Approximate values from a learned model for materials that may not exist (not calculations)

With ML-DFT-r2SCAN, we obtain for Li2Pt8Cu5 in P2/m an estimated band gap Eg of 0.00 eV.

Calculations on amorphous Nb0.5Bi0.4Ti0.1Ox with ML-r2SCAN+rVV10 (remark: a learned potential made the glass) yield an elastic modulus (E) of 64 GPa.

Calculations on MgV6O16 in P2/m with ML-r2SCAN+U yield a valence-band hole effective mass of 4.5 m_e.

Calculations on the lanthanum rhodate (001)/zinc telluride (110) interface with ML-r2SCAN+rVV10 with HSE06 band edges yield a ΔEv (LaRhO3 relative to ZnTe) of -0.68 eV.

With ML-r2SCAN+rVV10 with HSE06 band edges, we obtain for a V(Ge) center in K2Ge2SnS4 in P-1, triclinic (in the growth that favours it most) (remark: further charges may be stable) an energy of defect formation with the Fermi level at the gap centre of 0.73 eV.

With ML-r2SCAN+rVV10, we obtain for sodium fluoride (100)/palladium(100) (remark: this method failed a lab check) an interface separation energy of 0.60 J/m^2.

Calculations on ScZr2Ru4Al in I4/mmm, tetragonal with ML-r2SCAN+rVV10 yield an E_f of -0.71 eV per atom.

Calculations on titanium silicon carbide on a silicon(111) substrate with ML-DFT-r2SCAN yield an interface energy E_int of 0.47 J/m^2.